Machine-learning estimates, not calculations

crystal  symmetry  system  method  migration barrier [eV]
SiC  F-43m  diffusion of Si-site Fe via Si vacancies, 3C, q = +2  ML-estimated HSE  6.66